Surrogate-model predictions

ML-r2SCAN+rVV10 run on R-3c RhF3(01-12) on Pnma SrCaSi(001) finished: work of separation = 3.24 J/m²
ML-r2SCAN+rVV10 run on RbAlF4(111) [P4/mbm] with an As2Te3(201) [C2/m] overlayer finished: work of separation = 0.23 J/m²
ML-r2SCAN+rVV10 run on TiAlN2(001) [P4/mmm] [rock salt (100)] with a PtSb(10-10) [P63/mmc] overlayer finished: work of separation = 1.34 J/m²
ML-r2SCAN+rVV10 run on Pa-3 RuTe2(100) on P-4m2 HgCdTe2(100) [zincblende (110)] finished: work of separation = 0.57 J/m²
ML-r2SCAN+rVV10 run on HfC(100) [Fm-3m] with an In(001) [I4/mmm] overlayer finished: work of separation = 1.6 J/m²
ML-r2SCAN+rVV10 run on Zr2InN(0001) [P63/mmc] with a Nb4O5(201) [P42/nmc] overlayer finished: work of separation = 3.55 J/m²
ML-r2SCAN+rVV10 run on P63/mmc Er(10-11) on P4/nmm Ta2Se(001) finished: work of separation = 1.75 J/m²
ML-r2SCAN+rVV10 run on SrSnO3(010) [Pnma] with an Ir2P(100) [Fm-3m] overlayer (remark: this method failed a lab check: work of separation) finished: work of separation = 2.96 J/m²
ML-r2SCAN+rVV10 run on KYS2(10-14) [R-3m] with a Co2MnSi(110) [Fm-3m] overlayer (remark: this method failed a lab check: work of separation) finished: work of separation = 1 J/m²
ML-r2SCAN+rVV10 run on NbIr3(100) [Pm-3m] with a PtIn2(111) [Fm-3m] overlayer finished: work of separation = 3.17 J/m²
ML-r2SCAN+rVV10 run on I4/m Ti5Se4(100) on Fm-3m Pd(100) finished: work of separation = 2.48 J/m²
ML-r2SCAN+rVV10 run on HfB2(0001) [P6/mmm] with a Zn(0001) [P63/mmc] overlayer finished: work of separation = 3.51 J/m²